Approximate values: calculated results with some random noise added.

The predicted n-SBH change for B substituting for Si in plane 3 (site 2, 4 Si neighbors) at the a-Ti<sub>0.50</sub>Si<sub>0.50</sub>/Si interface, sample 10, using approximate r2SCAN (Ansatz, unrelaxed), is about 0.63 eV.
The approximate r2SCAN (VASP, relaxed) n-SBH change for C substituting for Si in atomic layer 1 (site 1, coordinated by 1 Ti, 1 Ge and 3 Si) in sample 17 of an amorphous Ti<sub>0.50</sub>(Si,Ge)0.50 contact on Si<sub>0.5</sub>Ge<sub>0.5</sub> is about 0.16 eV.
For reference, the approximate r2SCAN (Ansatz, on VASP's structure) n-SBH change for Se_Ge in the film at the a-Ti<sub>0.50</sub>Ge<sub>0.50</sub>/Ge interface (sample 2, site 7, neighbors: 4 Ti, 1 Ge) is -0.03 eV.
The approximate HSE06 with spin–orbit coupling functional places the n-SBH change for Al substituting for Si in atomic layer 2 (site 2, coordinated by 1 Ti, 2 Ge and 2 Si) in sample 2 of an amorphous Ti<sub>0.50</sub>(Si,Ge)0.50 contact on Si<sub>0.5</sub>Ge<sub>0.5</sub> at 0.2 eV.
According to approximate HSE06 (Ansatz, unrelaxed), the n-SBH change for Ga for Si in plane 3 (site 1, with 1 Ge and 3 Si as neighbours) at a contact of amorphous Ti0.50(Si,Ge)0.50 on Si0.5Ge0.5, sample 13 equals 0.3 eV.
In the approximate HSE06 with spin–orbit coupling description of P for Si in plane 2 (site 3, with 1 Ti, 2 Ge and 2 Si as neighbours) at a contact of amorphous Ti0.62(Si,Ge)0.38 on Si0.5Ge0.5, sample 2, the n-SBH change is about -0.07 eV.
